crystal, symmetry, theory, remark, result
C10H6N2O4, C2/c, ML-GW (G₀W₀@r2SCAN), -, estimated band-gap energy 4.13 eV
KC4O3N2H4I, P-1, ML-r²SCAN, -, electron effective mass m* 8.0 mₑ
film of NiAl(110) on Mo-terminated A15-type Mo3Si(001), -, ML-r2SCAN+rVV10, this method failed a lab check, W_sep 3.36 J m-2
Zn4TeSe2S, P4_322, ML-r²SCAN, -, electron effective mass m* 0.155 mₑ
Au(111) deposited on InGaSb2(100) [zincblende (110)], -, ML-r2SCAN+rVV10 with HSE06 band edges, this method failed a lab check, electron injection barrier -0.01 eV
"Pt(110) grown on YSF(0001), coincidence cell 3", -, ML-r2SCAN+rVV10, this method failed a lab check, W_sep 0.88 J m-2
SrZn5Ga2, Immm, ML-r²SCAN, -, shear modulus 35.6 GPa
monolayer SnS contacted by Pd(111), -, ML-r2SCAN+rVV10 with HSE06 band edges, this method failed a lab check, electron injection barrier 0.94 eV